- Zn2P2S6 (R-3): ML-HSE06 with spin-orbit coupling where it matters, averaged at 300 K, over all directions average hole effective mass (HSE06) 0.95 m_e
- Rb3ScGa3SnBr11 (P212121): ML-r2SCAN+rVV10 effective mass of holes 3.16 m_e
- Mg2TcF8 (C2/m): ML-r²SCAN effective mass of holes 18.5 m_e
- NaHSe (Pbca): an ML model of a calculation of effective masses (r2SCAN on HSE06+D3's structure, without spin-orbit coupling) average effective mass of holes 1.55 m_e